Machine-learning estimates, not calculations

compound, system, functional, migration barrier [eV]
4H-SiC, "vacancy-mediated molybdenum diffusion on the carbon sublattice, charge state +3", surrogate DFT (r2SCAN), 5.55